Surrogate-model predictions

ML-estimated r2SCAN+rVV10 run on CaMg2Bi2(0001) grown on trigonal SiO2(01-11) finished: ideal work of separation = 1.63 J m⁻²
ML-estimated r2SCAN+rVV10 run on Ga(010)/La-terminated La2SiO5(010) interface (remark: this method failed a lab check: a work of adhesion's change between two substrates) finished: ideal work of separation = 0.97 J m⁻²
ML-estimated r2SCAN+rVV10 run on Ca3SnO(110) grown on CuInSe2(110) finished: ideal work of separation = 1.31 J m⁻²
ML-estimated r2SCAN+rVV10 run on I4/mcm Mo5Si3(100) on Im-3m Nb(100) finished: ideal work of separation = 4.63 J m⁻²
ML-estimated r2SCAN+rVV10 run on Fm-3m KBr(100) on P4/nmm BaHfN2(001) finished: ideal work of separation = 0.34 J m⁻²
ML-estimated r2SCAN+rVV10 run on AlInN2(010) [wurtzite (10-10)] grown on orthorhombic BiVO4(010) finished: ideal work of separation = 1.12 J m⁻²
ML-estimated r2SCAN+rVV10 run on CoSn2(110) grown on AlGaN2(010) [wurtzite (10-10)] (remark: this method failed a lab check: work of separation) finished: ideal work of separation = 1.41 J m⁻²
ML-estimated r2SCAN+rVV10 run on Ra(100) grown on LiI(100) (remark: this method failed a lab check: work of separation) finished: ideal work of separation = 0.36 J m⁻²
ML-estimated r2SCAN+rVV10 run on Hf(10-11) grown on Pt2Si(100) finished: ideal work of separation = 4.62 J m⁻²
ML-estimated r2SCAN+rVV10 run on YNi2(110) grown on HfB12(110) finished: ideal work of separation = 5.02 J m⁻²
ML-estimated r2SCAN+rVV10 run on AuZn(111) grown on orthorhombic BaTiO3(010) (remark: this method failed a lab check: work of separation) finished: ideal work of separation = 1.01 J m⁻²
ML-estimated r2SCAN+rVV10 run on ScPt3(110) grown on CaS(100) (remark: this method failed a lab check: work of separation) finished: ideal work of separation = 1.51 J m⁻²